Machine-learning estimates, not calculations

{"formula": "diamond cubic Si", "sg": "Fd-3m", "case": "Pt on Si's site next to interstitial Cl", "xc": "estimated DFT-HSE06", "remark": "shallow levels aren't counted", "E(0/+) - E_VBM [eV]": 0.58}